Learned estimates of DFT results for possibly hypothetical materials

crystal, symmetry, theory, result
tetragonal Ca2CrTaO6, I4/m, ML-r2SCAN+U, hole mass 4.4 m_e
Sr5Sn2P6, Pbam, ML-r2SCAN, hole mass 0.58 m_e
trigonal TlNO3 (thallium(I) nitrate), P3_1, ML-r2SCAN, hole mass 4.3 m_e
monoclinic Sr2MnGe2O7, C2/c, ML-r2SCAN+U, hole mass 18.6 m_e
TbBi2O4I, P4/mmm, ML-r2SCAN, hole mass 0.74 m_e
monoclinic Mg4NpBC2N6F6, C2/c, ML-r2SCAN+rVV10, hole mass 13.2 m_e
orthorhombic Al4SeS5, Pmmn, "ML-HSE06 with spin-orbit coupling where it matters, averaged at 300 K, over all directions", mean hole mass in HSE06 0.91 mₑ
monoclinic Cs2Si2SnSb4Se13, C2, ML-r2SCAN+rVV10, hole mass 2.14 m_e